Estimates, from a fitted model

For each compound: ML-estimated low-frequency dielectric constant; ML-estimated bandgap [electronvolts]; ML-estimated formation enthalpy [eV/atom]
Ba3BAuO6, 11.5, 2.50, -2.5
Nd2MnZnO6, 21.8, 2.10, -2.9
Y(LiO)3 (P63/m), 12.1, 6.17, -2.8
Ca2DyNbCe0.0144La0.0036O6.04, 27.6, 3.92, -3.4
FeZn(CoO2)4, 11.9, 1.46, -1.5
ZnSb2, 19.6, 0.62, -0.12
RbYbV4O12, 11.6, 2.55, -2.7
Bi0.85Lu0.15NbCu0.007V0.006O4.022, 52, 3.22, -2.4
Sn0.04Pb0.96Se, 279, 0.16, -0.50
Ca2MgMoO6, 19.7, 2.75, -2.9
In1.9808B0.1043S3, 17.3, 2.24, -0.72
CaI1.7Br0.3, 6.7, 5.76, -1.9
Ca2Te2I2O5, 9.6, 3.64, -1.9
Ti0.25Zr0.245Ru0.005Hf0.25Sn0.25O2, 27.7, 3.48, -3.2
LaHfTaO6 (Pbcn), 30.0, 4.44, -3.6
LaEu4B3O10, 11.4, 2.51, -3.3